Formula  Space group  Case  Theory  Remark  Result
CaV2O4(010) (Pbcm) covered by PtGe(001) (Pnma)  -  -  ML-r2SCAN+rVV10 with HSE06 band edges  this method failed a lab check  n-type Schottky barrier height 1.44 eV
V12Te2W6O33  P-1  -  ML-HSE06  -  estimated band gap Eg 1.29 eV
tetragonal Mo3SrO10  I41md, tetragonal  (100) surface plane, from the bulk band edges  ML-HSE06  -  ionization potential (IP) 8.35 eV
Fm-3m Pb(110) on I222 Ag2BaSnSe4(010)  -  -  ML-r2SCAN+rVV10 with HSE06 band edges  this method failed a lab check  n-type Schottky barrier height 0.48 eV
Ca2Sn  Pnma  (001) surface  an ML model of the study of adsorption in HSE06+D4 (starting from r2SCAN+rVV10's structures)  -  O adsorption energy (HSE06+D4) -1.61 eV
TiCu2  P21/m  (310) surface  ML-r2SCAN+rVV10  -  E_vac − EF 4.34 eV
Be2GeSiP4  I-4  Ge and Si on each other's sites, charge: 0  ML-r2SCAN  -  energy cost of swapping two nearby atoms -0.03 eV
Na2Ti2O5  C2/m  -  ML-r2SCAN  -  shear elastic modulus 37.9 GPa